According to an ML model of a dielectric-dependent hybrid + SOC, the PbTiO3/PbHf0.5Ti0.5O3 interface (substrate: NdGaO3(001)) (remark: this method failed a lab check) has a valence band offset of PbTiO3 with respect to PbHf0.5Ti0.5O3 of 0.11 eV.

At the ML model of a dielectric-dependent hybrid + SOC level, the AgNb0.75Sb0.25O3/Ca0.5Pb0.5SnO3 interface (substrate: CaHf0.25Ti0.75O3(001)) (remark: this method failed a lab check) shows a valence band offset of AgNb0.75Sb0.25O3 with respect to Ca0.5Pb0.5SnO3 of -0.30 eV.

According to an ML model of a dielectric-dependent hybrid + SOC, the LaScO3/SrGeO3 interface (substrate: BaHf0.25Ti0.75O3(001)) (remark: this method failed a lab check) has a valence band offset of LaScO3 with respect to SrGeO3 of -0.17 eV.

According to an ML model of a dielectric-dependent hybrid + SOC, the LaGa0.5Sc0.5O3/LaScO3 interface (substrate: K0.5Ag0.5Nb0.75Sb0.25O3(001)) (remark: this method failed a lab check) has a valence band offset of LaGa0.5Sc0.5O3 with respect to LaScO3 of -0.04 eV.